Approximate values from a learned model

We ran ML-DFT (r2SCAN) on ZnCa3O4 (111) [P4/mmm] (from the bulk band edges) and found that its E_vac − E_VBM is 4.24 eV.
We ran ML-hybrid DFT (HSE06) on the (10-1) surface of Mn2P2O7 [C2/m] (from the bulk band edges) and found that its E_vac − E_VBM is 7.35 eV.